Calculated results with some random noise added

approximate HSE06 gives a complex of In replacing a Hf atom and substitutional S on the O sublattice in m-HfO2 (remark: a level of In_Hf–S_O may be missing) a neutral complex dissociation energy of 2.15 eV.
approximate HSE06 gives a nitrogen atom occupying an oxygen site beside gallium on the aluminum site in α-Al2O3 [R-3c] a binding energy (positive if they attract) (Ga_Al(0) + N_O(+3) → Ga_Al–N_O(+3)) of 0.29 eV.
approximate r2SCAN predicts that Br in interstitial configuration with charge +1 in SiO2 (α-quartz) has a migration barrier (along [0 0 1]) of 0.25 eV.
approximate HSE06 predicts that the C_Ga-Zn_Ga pair in wurtzite GaN has a pair binding energy at total charge 0 of 1.04 eV.
approximate HSE06 predicts that a nearest-neighbor pair of a N atom occupying a Si site and a C atom occupying a Si site in silicon has a binding energy associated with C_Si(0) + N_Si(-1) → C_Si–N_Si(-1) of 1.52 eV.
approximate HSE06 predicts that substitutional Si on the In site paired with one H atom in an interstitial position at nearest-neighbour distance in c-In2O3 has a binding energy (positive if they attract) (Si_In(+1) + H_i(+1) → Si_In–H_i(+2)) of 0.12 eV.
approximate HSE06 gives P on the C sublattice and a single Si atom replacing C side by side in 4H-SiC a binding energy when E_F lies at the conduction band's bottom of 0.04 eV.
approximate HSE06 predicts that the N_O-V_La complex in hexagonal La2O3 (remark: the host may rearrange around N_O–v_La(0)) has a binding energy (positive if they attract) (Fermi level at mid-gap) of -0.03 eV.
approximate HSE06 predicts that fluorine at an oxygen site paired with a germanium vacancy in rutile GeO2 (remark: F_O–v_Ge(+2) can rearrange into a lower defect; the host may rearrange around F_O–v_Ge(+2); a lower state of F_O–v_Ge(+2) may be missing; F_O–v_Ge can rearrange into a lower defect; v_Ge(0) can rearrange into a lower defect; the host may rearrange around v_Ge(0); v_Ge can rearrange into a lower defect) has a binding energy for F_O(+1) + v_Ge(0) + h⁺ → F_O–v_Ge(+2) of 2.02 eV.
approximate HSE06 gives a nearest-neighbor pair of a missing O atom and substitutional Cl on the O sublattice in m-ZrO2 a binding energy (positive if they attract) (Cl_O(-1) + v_O(-1) → Cl_O–v_O(-2)) of 0.28 eV.
approximate HSE06 predicts that a vacancy on the Ga sublattice with substitutional As on the Ga site as its nearest neighbour in zinc-blende GaAs [F-43m] (remark: As_Ga–v_Ga can rearrange into a lower defect; v_Ga can rearrange into a lower defect) has a complex binding energy for total charge 0 of 1.22 eV.
approximate HSE06 gives a complex of a single Al vacancy and a single Be atom replacing Al at nearest-neighbour separation in wurtzite AlN (remark: Be_Al–v_Al(-4) may not be converged; Be_Al–v_Al can rearrange into a lower defect; v_Al can rearrange into a lower defect) a binding energy (positive if they attract) (Be_Al(-1) + v_Al(-3) → Be_Al–v_Al(-4)) of -1.04 eV.
approximate HSE06 gives N occupying one O site immediately neighbouring substitutional P on the Si site in HfSiO4 [I41/amd] (remark: N_O–P_Si(+5) may not be converged) a complex binding energy, N_O(+4) + P_Si(+1) → N_O–P_Si(+5) of -0.82 eV.
approximate HSE06 gives Al at an Y site paired with a N_O substitution in bixbyite Y2O3 a binding energy (positive if they attract) (Al_Y(0) + N_O(+2) → Al_Y–N_O(+2)) of 1.91 eV.
approximate HSE06 predicts that interstitial Au atoms in the +1 charge state in TiO2 [P42/mnm] (rutile) has a long-range migration barrier (along [0 0 1]) of 0.57 eV.
approximate HSE06 predicts that one H atom in an interstitial position directly beside the Mg_Ti substitutional defect in tetragonal SrTiO3 (remark: sensitive to the host's soft mode; the perfect host can distort, which the reference lacks; the host may rearrange around Mg_Ti–H_i(+1); the host may rearrange around Mg_Ti(0)) has a binding energy (positive if they attract) (Mg_Ti(0) + H_i(+1) → Mg_Ti–H_i(+1)) of 0.57 eV.
approximate r2SCAN predicts that Cu migration by the interstitial mechanism in ZrSiO4 [I41/amd] (zircon-type, charge +1) has a migration barrier (along [0 0 1]) of 0.4 eV.
approximate HSE06 gives the W interstitial carrying total charge +2 in BN [F-43m] (zinc-blende) a rate-limiting migration barrier (in all three dimensions) of 2.12 eV.
approximate HSE06 predicts that Cr_int in the +1 charge state in bulk 2H-WSe2 (unpaired electrons: 5) has a hopping barrier for long-range diffusion (within the (0 0 1) plane) of 0.52 eV.
approximate HSE06 predicts that substitutional tellurium on the arsenic sublattice next to a Zn_Ga substitution in CuAu-I ordered InGaAs2 [P-4m2] (an ordered alloy) has a pair binding energy at total charge 0 of 0.42 eV.
approximate HSE06 gives interstitial O in β-Si3N4 a ε(+1/0) above the valence band maximum of -0.15 eV.
approximate HSE06 predicts that Ti migration by the interstitial mechanism in GaP [F-43m] (zinc-blende, charge +1, unpaired electrons: 3) has an energy barrier for diffusion (excluding formation) (in all three dimensions) of 1.37 eV.